Machine-learning estimates, not calculations

With surrogate r²SCAN+rVV10, we obtain for Cmcm ZrGe2(021) on F-43m SiGe(110) (remark: this method failed a lab check: work of separation) an ideal work of separation of 1.9 J m⁻².
With surrogate r²SCAN+rVV10, we obtain for Im-3m Nb(100) on I-4 Cu2ZnSnS4(100) (remark: this method failed a lab check: work of separation) an ideal work of separation of 3.5 J m⁻².
With surrogate r²SCAN+rVV10, we obtain for GeTe(11-20) (R3m) grown on CrSi2(10-10) (P6222) an ideal work of separation of 1.9 J m⁻².
With surrogate r²SCAN+rVV10, we obtain for Pd(110) (Fm-3m) grown on Cs2S3(010) (Cmc21) (remark: this method failed a lab check: work of separation) an ideal work of separation of 1.2 J m⁻².
Calculations on YbSi2(11-20) (P6/mmm) grown on Co(110) (Fm-3m) with surrogate r²SCAN+rVV10 yield an ideal work of separation of 3 J m⁻².
Calculations on AgGaS2(101) (I-42d) grown on BaTiO3(110) (P4mm) with surrogate r²SCAN+rVV10 yield an ideal work of separation of 0.9 J m⁻².
Calculations on Ir3Si(001) (I4/mcm) grown on PrOI(001) (P4/nmm) with surrogate r²SCAN+rVV10 (remark: this method failed a lab check: work of separation) yield an ideal work of separation of 0.6 J m⁻².
With surrogate r²SCAN+rVV10, we obtain for Co2FeAl(100) (Fm-3m) grown on BaNbO3(110) (Pm-3m) an ideal work of separation of 1.8 J m⁻².
With surrogate r²SCAN+rVV10, we obtain for Lu(10-11) (P63/mmc) grown on AgBr(111) (Fm-3m) (remark: this method failed a lab check: work of separation) an ideal work of separation of 2.5 J m⁻².
Calculations on TiO(20-1) (C2/m) grown on NbN(100) (Fm-3m) with surrogate r²SCAN+rVV10 yield an ideal work of separation of 1.6 J m⁻².
With surrogate r²SCAN+rVV10, we obtain for SrAg5(0001) (P6/mmm) grown on SiO2(101) (P41212) (remark: this method failed a lab check: work of separation) an ideal work of separation of 2.1 J m⁻².
Calculations on IrO2(100) (P42/mnm) grown on Ti2AlN(0001) (P63/mmc) with surrogate r²SCAN+rVV10 yield an ideal work of separation of 6.6 J m⁻².
Calculations on NiSi(001) (Pnma) grown on GaN(10-10) (P63mc) with surrogate r²SCAN+rVV10 (remark: this method failed a lab check: work of separation) yield an ideal work of separation of 3.5 J m⁻².
Calculations on I41/amd CaCrO4(100) on R-3m RbHoSe2(0001) with surrogate r²SCAN+rVV10 yield an ideal work of separation of 0.3 J m⁻².
Calculations on Ta(110) (Im-3m) grown on LiPb(11-20) (R-3m) with surrogate r²SCAN+rVV10 yield an ideal work of separation of 2.2 J m⁻².
With surrogate r²SCAN+rVV10, we obtain for Co2AlSi2(11-20) (P-3m1) grown on Rh2P(110) (Fm-3m) an ideal work of separation of 3.6 J m⁻².
With surrogate r²SCAN+rVV10, we obtain for Ir3Ge7(110) (Im-3m) grown on LiI(100) (Fm-3m) (remark: this method failed a lab check: work of separation) an ideal work of separation of 0.5 J m⁻².
Calculations on BaZnO2(10-12) (P3121) grown on PbS(100) (Fm-3m) with surrogate r²SCAN+rVV10 yield an ideal work of separation of 1.1 J m⁻².
Calculations on TaN(11-20) (P-6m2) grown on Ba2HfS4(001) (I4/mmm) with surrogate r²SCAN+rVV10 (remark: this method failed a lab check: work of separation) yield an ideal work of separation of 1.9 J m⁻².
With surrogate r²SCAN+rVV10, we obtain for BaPd(010) (Cmcm) grown on Re(0001) (P63/mmc) an ideal work of separation of 1.8 J m⁻².
With surrogate r²SCAN+rVV10, we obtain for Zr2Si(001) (I4/mcm) grown on MoGe2(001) (Pnma) an ideal work of separation of 4 J m⁻².
With surrogate r²SCAN+rVV10, we obtain for YCu5(0001) (P6/mmm) grown on Ta3B2(110) (P4/mbm) an ideal work of separation of 3.9 J m⁻².
Calculations on Pt3Sn(111) on VSi-ended V3Si(001) (A15 structure) with surrogate r²SCAN+rVV10 (remark: this method has passed no lab check, and failed one on pairs that react) yield an ideal work of separation of 4 J m⁻².
Calculations on R32 Ni3Se2(01-12) on Fm-3m PbSe(110) with surrogate r²SCAN+rVV10 (remark: this method failed a lab check: work of separation) yield an ideal work of separation of 0.8 J m⁻².